Please note that all values here are machine-learned estimates of the indicated method's results, not actual calculations or measurements. Some random noise has been added.

The value we adopt for the ML-HSE06 binding energy (separated minus paired, all defects neutral) of the first-neighbour pair formed by a vacancy on the Si sublattice and one Sn atom in place of a host Zr atom in ZrSiO4 is 0.4 eV.
In ML-HSE06, the binding energy (drop in energy from two distant neutral defects to one neutral pair) associated with a pair of adjacent defects in BAs (F-43m) comprising Hf at an interstitial site and the N_As substitutional defect is 2.6 eV.
ML-HSE06 | a vacant In site in the first coordination shell of Sr occupying one In site in crystalline InGaZnO4, with Ga and Zn ordered in rows | pair dissociation energy (energy needed to split the neutral pair into isolated neutral defects) | -0.7 eV
[ML-HSE06] The neutral-pair binding energy (positive when the pair is more stable than its separate neutral parts) for the nearest-neighbour pair of Bi occupying one O site and a single Zn interstitial in zircon, ZrSiO4 is 2.8 eV.
Checked the ML-HSE06 neutral complex binding energy for Pd at an interstitial site and Co at a site normally held by B on neighbouring sites in BN (F-43m) and got about 2.54 eV.
Property: complex binding energy (sum of the two neutral formation energies minus that of the neutral pair); system: an extra O atom between lattice sites taken up by a vacancy on the O sublattice in litharge-type SnO; ML-HSE06 value: 2.69 eV.
Using ML-HSE06, we find that the defect binding energy (pair and separate parts all uncharged, positive means bound) for a single Pt atom replacing N next to an interstitial Ti atom in Si2N2O (Cmc21) is about 3.04 eV.
Note on Nb on the In sublattice immediately neighbouring Se substituting for P in InP (F-43m): pair dissociation energy (energy needed to split the neutral pair into isolated neutral defects) with ML-HSE06 is 0.3 eV.
For the binding energy of an extra Hf atom between lattice sites as a nearest neighbour of a single Sn atom replacing La in rhombohedral LaAlO3 (remark: all defects neutral), ML-HSE06 yields 4.7 eV.
Question: For a single Mo atom replacing W in the first coordination shell of the Bi-on-Se substitution in bulk 2H-WSe2, what is the neutral binding energy (referenced to the two isolated neutral defects, positive if pairing is favoured) in ML-HSE06? Answer: about 0.4 eV.
Applied to Nb at an interstitial site with an extra Ag atom between lattice sites as its nearest neighbour in bulk 2H-WS2, ML-HSE06 gives the association energy (energy released on pairing, with all species neutral) as about 0.75 eV.
